Surrogate-model predictions

| Formula | Theory | Remark | Work of interfacial separation [J m-2] |
|---|---|---|---|
| cubic Cs₂TeBr₆ (111) on top of trigonal CaCd₂P₂ (0001) | surrogate r2SCAN+rVV10 | - | 0.42 |
| tetragonal NbTe₄ (110) on top of fcc Au (110) | surrogate r2SCAN+rVV10 | - | 0.97 |
| hexagonal TiSe (10-10) on top of hexagonal NbB₂ (11-20) | surrogate r2SCAN+rVV10 | - | 2.32 |
| trigonal Ni₂In₃ (10-10) on top of orthorhombic GeSe (100) | surrogate r2SCAN+rVV10 | this method failed a lab check: work of separation | 1.03 |